Machine-learning estimates (not calculations)

VPSe3S (C2/m) (at 300 K) was studied in ML-r²SCAN+rVV10, where its monoisotopic lattice thermal conductivity equals 4.6 W m⁻¹ K⁻¹. Within ML-r²SCAN, NbReO6 (R3) (temperature: 300) is found to have a directionally averaged lattice thermal conductivity κ_l at 300 K for a monoisotopic composition (Peierls–Boltzmann equation, r2SCAN) of 3.5 W m⁻¹ K⁻¹. Within ML-r²SCAN, K5Tb4Si4O16F (I-4) (T = 300 K) is found to have a monoisotopic lattice thermal conductivity of 2.54 W m⁻¹ K⁻¹. Sr2FeAl3O8 (P21) (T = 300 K) was studied in ML-r²SCAN+U, where its monoisotopic lattice thermal conductivity equals 2.19 W m⁻¹ K⁻¹. Within ML-r²SCAN, Na6Zn3(AsO4)4 (I-43d) (T = 300 K) is found to have a monoisotopic lattice thermal conductivity of 1.22 W m⁻¹ K⁻¹. MgAl2Se2S2 (C2) (at 300 K) was studied in ML-r²SCAN, where its monoisotopic lattice thermal conductivity equals 11.1 W m⁻¹ K⁻¹. Within ML-r²SCAN+rVV10, Sr7Te6Se2S7 (C2/m) (temperature: 300) is found to have a directionally averaged lattice thermal conductivity κ_l at 300 K for a monoisotopic composition (Peierls–Boltzmann equation, r2SCAN) of 1.26 W m⁻¹ K⁻¹. LiBaSb (Pnma) was studied in ML-r²SCAN, where its directionally averaged lattice thermal conductivity κ_l at 300 K for a monoisotopic composition (Peierls–Boltzmann equation, r2SCAN) equals 2.12 W m⁻¹ K⁻¹. Within ML-r²SCAN+U, Sr3B7O13I (F-43c) (T = 300 K) is found to have a monoisotopic lattice thermal conductivity of 2.59 W m⁻¹ K⁻¹. Within ML-r²SCAN, GaSi3N5 (P21) (T = 300 K) is found to have a monoisotopic lattice thermal conductivity of 62 W m⁻¹ K⁻¹. Within ML-r²SCAN, CaNiO2 (Pna21) is found to have a directionally averaged lattice thermal conductivity κ_l at 300 K for a monoisotopic composition (Peierls–Boltzmann equation, r2SCAN) of 8.2 W m⁻¹ K⁻¹. Ca3Ga2O6 (P21/c) (temperature: 300) was studied in ML-r²SCAN, where its directionally averaged lattice thermal conductivity κ_l at 300 K for a monoisotopic composition (Peierls–Boltzmann equation, r2SCAN) equals 1.96 W m⁻¹ K⁻¹. Within ML-r²SCAN+rVV10, Sn16TeS31 (P21/m) is found to have a directionally averaged lattice thermal conductivity κ_l at 300 K for a monoisotopic composition (Peierls–Boltzmann equation, r2SCAN) of 4.2 W m⁻¹ K⁻¹. Within ML-r²SCAN, YAu2(SO4)4 (R32) (T = 300 K) is found to have a monoisotopic lattice thermal conductivity of 1.18 W m⁻¹ K⁻¹. Within ML-r²SCAN, lithium niobite (LiNbO2) (T = 300 K) is found to have a monoisotopic lattice thermal conductivity of 20.6 W m⁻¹ K⁻¹. Sc3AlN4 (Pmn21) (T = 300 K) was studied in ML-r²SCAN, where its monoisotopic lattice thermal conductivity equals 33 W m⁻¹ K⁻¹. Ti6IrNbO16 (C2/m) (at 300 K) was studied in ML-r²SCAN+U, where its monoisotopic lattice thermal conductivity equals 5.2 W m⁻¹ K⁻¹. Within ML-r²SCAN+rVV10, ZrCl4 (C2/m) (T = 300 K) is found to have a monoisotopic lattice thermal conductivity of 1.06 W m⁻¹ K⁻¹. K2PaTaO6 (Fm-3m) (temperature: 300) was studied in ML-r²SCAN, where its directionally averaged lattice thermal conductivity κ_l at 300 K for a monoisotopic composition (Peierls–Boltzmann equation, r2SCAN) equals 6.2 W m⁻¹ K⁻¹. HoWB4 (Pbam) (T = 300 K) was studied in ML-r²SCAN, where its monoisotopic lattice thermal conductivity equals 39 W m⁻¹ K⁻¹. CsNaCdTe2 (I-4m2) was studied in ML-r²SCAN+rVV10, where its directionally averaged lattice thermal conductivity κ_l at 300 K for a monoisotopic composition (Peierls–Boltzmann equation, r2SCAN) equals 0.90 W m⁻¹ K⁻¹. Within ML-r²SCAN, CaSc9ZrO15(BO3) (P63/m) is found to have a directionally averaged lattice thermal conductivity κ_l at 300 K for a monoisotopic composition (Peierls–Boltzmann equation, r2SCAN) of 2.67 W m⁻¹ K⁻¹. Mg2Sc2Sn3O10 (C2/c) (T = 300 K) was studied in ML-r²SCAN, where its monoisotopic lattice thermal conductivity equals 5.9 W m⁻¹ K⁻¹. Within ML-r²SCAN+rVV10, InTaCl6 (R-3m) (T = 300 K) is found to have a monoisotopic lattice thermal conductivity of 0.47 W m⁻¹ K⁻¹.